Estimated by a model fitted to DFT

Within surrogate HSE06, interstitial N and a vacancy left by a missing O atom side by side in m-HfO2 is found to have a binding energy for E_F pinned at mid-gap of 2.39 eV.